Estimates, from a fitted model

Columns: ML-estimated thermal conductivity [W/mK]; ML-estimated compression modulus [GPa]; ML-estimated Debye temperature [K]; ML-estimated melting temperature [kelvins]; ML-estimated nanoindentation hardness [gigapascals]
TbNi4As2 | 9.1 145 360 1545 6.7
AsKS₂ | 1.51 15.2 190 690 0.57
Li4H3Se3O12F | 1.49 35.2 360 691 2.1
Na₉Cd₂Ga₃S₁₁ | 1.22 32.9 260 1127 1.6
Al₀.₇B₀.₃N | 19.9 228 1000 2066 20
CrFeO₄F | 3.25 52 420 1062 4.7
AgGa₀.₈₂In₀.₁₈Te₂ | 1.13 39.6 180 992 1.7
InAs₀.₄₈Sb₀.₅₂ | 8.1 53 220 945 3.0